Machine-learning estimates, not calculations

ML-r2SCAN+rVV10 run on Ag3AsSe3(11-20) on top of RbErO2(10-14) finished: work of separation = 0.8 J/m²
ML-r2SCAN+rVV10 run on P-3m1 TiTe2(0001) on P42/nmc ZrO2(101) (remark: this method failed a lab check: work of separation) finished: work of separation = 0.5 J/m²
ML-r2SCAN+rVV10 run on NbB(010) on top of MnPt(110) finished: work of separation = 4.1 J/m²
ML-r2SCAN+rVV10 run on RhTe(10-11) on top of Bi3Se4(0001) finished: work of separation = 1.3 J/m²
ML-r2SCAN+rVV10 run on CuAu(110) on top of Mo3Ga(111) finished: work of separation = 3.6 J/m²
ML-r2SCAN+rVV10 run on tetragonal MoO2(100) on top of NiS(02-21) finished: work of separation = 0.7 J/m²
ML-r2SCAN+rVV10 run on MgPd(110) on top of HfSiO4(101) (remark: this method failed a lab check: work of separation) finished: work of separation = 1.7 J/m²
ML-r2SCAN+rVV10 run on Rh2P(110) on top of CaF2(110) (remark: this method failed a lab check: work of separation) finished: work of separation = 0.8 J/m²